Estimated by a model fitted to DFT

| crystal | space group | case | method | remark | transition level above valence band (-2/-3) [eV] |
|---|---|---|---|---|---|
| 4H-SiC | P63mc | Mg on C's site next to Sc on Si's site | ML-HSE | shallow levels aren't counted | 3.05 |